Surrogate-model predictions

According to ML-estimated r2SCAN+rVV10, Fm-3m Th(111) grown on P63/mmc PdTe(0001) has an interfacial work of separation of 3.36 J/m2. According to ML-estimated r2SCAN+rVV10, Pm-3m TiRu(100) grown on I4/mmm HfH2(101) has an interfacial work of separation of 3.62 J/m2. According to ML-estimated r2SCAN+rVV10, Pnma Pt3Ge2(100) grown on P21/m NbSe3(10-1) has an interfacial work of separation of 1.09 J/m2. According to ML-estimated r2SCAN+rVV10, Pm-3m LaCd(111) grown on Fm-3m Ca(110) has an interfacial work of separation of 1.42 J/m2. According to ML-estimated r2SCAN+rVV10, Pm-3m YbIn(111) on Cmcm ZrSi2(001) has an interfacial work of separation of 1.97 J/m2. According to ML-estimated r2SCAN+rVV10, P4/mmm CoPt(001) on Pm-3m HfRu(110) has an interfacial work of separation of 5.01 J/m2. At the ML-estimated r2SCAN+rVV10 level, Pmn21 Cu2ZnSiS4(010) grown on P63/mmc LiO(10-10) shows an interfacial work of separation of 0.22 J/m2. At the ML-estimated r2SCAN+rVV10 level, P213 PtAl(111) on Pm-3m LaB6(111) shows an interfacial work of separation of 2.29 J/m2. At the ML-estimated r2SCAN+rVV10 level, P2/c ZnWO4(110) on I4/mmm Bi2O2Se(112) shows an interfacial work of separation of 1.34 J/m2. According to ML-estimated r2SCAN+rVV10, I41/amd Sn(110) on R-3m KLuS2(10-14) (remark: this method failed a lab check: work of separation) has an interfacial work of separation of 0.4 J/m2. At the ML-estimated r2SCAN+rVV10 level, F-43m BeSe(110) grown on P212121 Ag2GeO3(011) shows an interfacial work of separation of 0.72 J/m2. According to ML-estimated r2SCAN+rVV10, scheelite-type PbWO4(101) with an Ag(111) overlayer (remark: this method failed a lab check: a work of adhesion's change between two substrates) has an interfacial work of separation of 0.54 J/m2. According to ML-estimated r2SCAN+rVV10, FeB-type TiSi(001) with a CuAu(101) overlayer (remark: this method has passed no lab check, and failed one on pairs that react) has an interfacial work of separation of 2.79 J/m2. At the ML-estimated r2SCAN+rVV10 level, Pm-3m Ca3SnO(100) grown on P4/nmm SrHBr(001) shows an interfacial work of separation of 0.36 J/m2. At the ML-estimated r2SCAN+rVV10 level, P6/mmm TaB2(10-11) grown on Pm-3m TbMg(110) shows an interfacial work of separation of 2.7 J/m2. At the ML-estimated r2SCAN+rVV10 level, Pm-3n Nb3Sn(111) grown on I41/a SrWO4(001) (remark: this method failed a lab check: work of separation) shows an interfacial work of separation of 1.5 J/m2. At the ML-estimated r2SCAN+rVV10 level, P4/mmm NbRu(111) on Cmcm TiSi2(001) shows an interfacial work of separation of 4.1 J/m2. At the ML-estimated r2SCAN+rVV10 level, R-3m Sb(0001) grown on P63/mmc Ti(0001) shows an interfacial work of separation of 1.86 J/m2. At the ML-estimated r2SCAN+rVV10 level, P63mc MoN(10-11) on P63/mmc MnAs(10-10) shows an interfacial work of separation of 1.91 J/m2. At the ML-estimated r2SCAN+rVV10 level, Pm-3n Cr3Si(111) grown on P63/mmc Ti2AlN(0001) shows an interfacial work of separation of 4.86 J/m2. At the ML-estimated r2SCAN+rVV10 level, Tl(0001) on BaSO4(100) (baryte structure) (remark: this method failed a lab check: a work of adhesion's change between two substrates) shows an interfacial work of separation of 0.42 J/m2. According to ML-estimated r2SCAN+rVV10, Pnma PtGe(011) grown on Ia-3 Dy2O3(110) (remark: this method failed a lab check: work of separation) has an interfacial work of separation of 1.26 J/m2. At the ML-estimated r2SCAN+rVV10 level, Im-3m Li(100) grown on P21/m Zn3Mo2O9(10-2) (remark: this method failed a lab check: work of separation) shows an interfacial work of separation of 1.73 J/m2. At the ML-estimated r2SCAN+rVV10 level, I-42d CuInS2(101) grown on P41212 SiO2(100) shows an interfacial work of separation of 1.79 J/m2. According to ML-estimated r2SCAN+rVV10, Pnma PbBr2(001) grown on P-3m1 SrZn2As2(0001) has an interfacial work of separation of 0.37 J/m2. At the ML-estimated r2SCAN+rVV10 level, Cmcm CaAg(001) on P-4m2 HgCdTe2(100) [zincblende (110)] (remark: this method failed a lab check: work of separation) shows an interfacial work of separation of 1.58 J/m2. According to ML-estimated r2SCAN+rVV10, Fm-3m Pt(110) grown on Pna21 CdP2(100) (remark: this method failed a lab check: work of separation) has an interfacial work of separation of 2.76 J/m2. According to ML-estimated r2SCAN+rVV10, P6/mmm CoSn(0001) grown on F-43m GaSb(100) (remark: this method failed a lab check: work of separation) has an interfacial work of separation of 2.47 J/m2. According to ML-estimated r2SCAN+rVV10, Pm-3m SmRh(111) grown on Pnma TiSi(001) has an interfacial work of separation of 3.26 J/m2. According to ML-estimated r2SCAN+rVV10, Pmc21 AlGaN2(100) [wurtzite (11-20)] grown on Cmc21 Ge2ON2(110) has an interfacial work of separation of 3.35 J/m2. According to ML-estimated r2SCAN+rVV10, Fm-3m PaAs(100) grown on P6/mmm YB2(11-20) has an interfacial work of separation of 1.8 J/m2. According to ML-estimated r2SCAN+rVV10, I41/a BaMoO4(101) grown on I41/amd ScPO4(100) has an interfacial work of separation of 0.64 J/m2.